However they are worded, all statements below give machine-learned estimates of the named method's results, not calculations or measurements. Some random noise has been added.

Entry for interstitial Zr at the plane of contact between Gd3Si5 (AlB2 type with ordered vacancies) and Ge(111) (remark: an idealized interface): ML-estimated r2SCAN segregation energy per atom (most stable interface position minus a position inside the semiconductor) = -2.58 eV.
We consider Ga2O3 with H on the O sublattice sitting right next to an interstitial S atom, for which the ML-estimated HSE06 binding energy (cost of moving the two defects far apart, all species neutral) is 2.9 eV.
The predicted interfacial dopant segregation energy for an interface between amorphous La0.6Sc0.4O1.5 and SiGe(001) containing the W_i defect (remark: an idealized interface; a learned potential made the glass), using ML-estimated r2SCAN, is about -0.39 eV.
System: Pb(001) on B-ended NbB2(0001) (aluminium diboride structure) with H at 4.0 atoms per nm² between them (remark: this method has passed no lab check, and failed one on pairs that react); functional: ML-estimated r2SCAN+rVV10; film-substrate work of separation (including relaxation, with the impurity remaining on the surface where it is more stable): 1.1 J/m².
The ML-estimated HSE06 result for the pair binding strength (energy by which the neutral pair lies below its separate neutral constituents) of the Mn_i defect immediately neighbouring the Nb-on-Zn substitution in zinc-blende ZnSe is about 2.7 eV.
Evaluating the overall binding energy for a cluster of one Si and one Mg substituted next to a vacancy in germanium (remark: all defects neutral) with ML-estimated HSE06 gives 2.0 eV.
The ML-estimated r2SCAN prediction for the interfacial dopant segregation energy of a single vanadium interstitial at an interface site in the Re/SiGe(110) stack (remark: an idealized interface) is -2.7 eV.
ML-estimated HSE06 pair binding energy (neutral charge states, negative if unbound) for interstitial Pd directly beside Te at a site normally held by O in β-Ga2O3: -0.2 eV.
Checked the ML-estimated HSE06 interstitial trapping energy for an extra Au atom between lattice sites attached to the N2V cluster in germanium (remark: all defects neutral) and got 4.0 eV.
For the attachment energy (one extra neutral interstitial joining a neutral cluster, positive if bound) for a cluster of four Ge substituted next to a vacancy in silicon after capturing the Mn interstitial, the ML-estimated HSE06 value is about 3.1 eV.
If ML-estimated r2SCAN is used for a single Pt interstitial in the interfacial region of Y2In (relaxed from COD 1539401)/SiGe(001) (remark: an idealized interface), the resulting segregation energy (minimum dopant energy over interface sites minus its energy within the semiconductor) is about -3.5 eV.
As for the W(110)/rock salt-type HfN(110) interface after the addition of 0.92 ML of S (remark: this method has passed no lab check, and failed one on pairs that react), the work of adhesion (energy per area to part the interface into relaxed surfaces, leaving the impurity where the energy is lower) with ML-estimated r2SCAN+rVV10 comes out at 2.4 J/m².
